Estimated by a model fitted to DFT

We ran surrogate HSE06 on Sc on Hf's site next to Si on Hf's site in baddeleyite-type HfO2 and found that its binding energy associated with Sc_Hf(-1) + Si_Hf(+1) → Sc_Hf–Si_Hf(0) is 0.54 eV.
We ran surrogate HSE06 on La substituting for Si next to substitutional P on the Si sublattice in diamond cubic Si (Fd-3m) and found that its complex binding energy for total charge +2 is 0.54 eV.
When a boron substitutional on silicon next to an interstitial vanadium atom in 4H-SiC (P6₃mc, No. 186) is calculated with ML-HSE, the binding energy (positive if they attract) (B_Si(-1) + vanadium_i(0) → B_Si–vanadium_i(-1)) is 1.04 eV.